These calculated values have been blurred a little, so none is exact.

We consider the junction between Al0.375Ga0.625As and Al0.75Ga0.25As0.9375Sb0.0625, pseudomorphic on GaAs(110), for which the approximate HSE06 + spin-orbit coupling valence-band edge of the first layer above that of the second layer is 0.04 eV.
The approximate r2SCAN+rVV10 with HSE06 band edges value of the conduction-band edge of the top layer above that of the bottom layer for GeI2 on PtSe2 is 0.70 eV.
The approximate r2SCAN functional places the trap level Et − Ev (1-/0) for a pair made of S on a lattice site and H at an interstitial site in diamond (C) at about 4.53 eV.
As for a pair made of the Si vacancy and the Si vacancy in 3C-SiC (F-43m) (remark: v_Si–v_Si(0) can rearrange into a lower defect), the metastable trap level Et − Ev (1-/0) with approximate HSE06 comes out at 1.45 eV.
Question: For La(111)/C-terminated Ti3AlC(111), what is the separation work in approximate r2SCAN+rVV10? Answer: 3.1 J m⁻².
Checked the approximate r2SCAN upper bound for the barrier height of long-range 3-D migration for La migration by the interstitial mechanism in InGaZnO4 (P2/m, ordered crystalline, charge +3) (remark: In r2SCAN another form that isn't compact lies up to 0.5 eV below the one that the barrier counts from) and got about 2.7 eV.
Density functional theory with approximate r2SCAN puts the Arrhenius activation energy for diffusion for diffusion of W-site Au via W vacancies in W at 4.82 eV.
For the free energy change per solute atom on segregation from the bulk to grain boundaries of lead in aluminum at 800 K, approximate r2SCAN yields -0.92 eV.
For reference, the approximate r2SCAN upper bound for the barrier height of long-range 3-D migration for diffusion of interstitial F in orthorhombic NiSi is about 0.6 eV.
For Ag(001)/Sc2O3(110), the n-type barrier height at the approximate r2SCAN+rVV10 with HSE06 band edges level of theory is about 2.1 eV.
Modelling Ge/In0.3125Ga0.6875As on Ge(110) (remark: this method failed a lab check: barrier for electrons) with approximate HSE06 + spin-orbit coupling, one finds that the conduction-band edge of the second layer above that of the first layer is about -0.01 eV.
If approximate r2SCAN is used for a pair made of an Ag-for-Zn substitution and the Zn vacancy in ZnO, the resulting ΔE relative to the closest pair (lowest found, q = -3, d = 4.56 Å) is about -0.12 eV.
[approximate HSE06] The pairing energy for EF at the CBM (energy cost of separating the pair) for vanadium (V, which isn't a vacancy) on Si's site next to interstitial F in 4H-SiC (P63mc) is 0.37 eV.
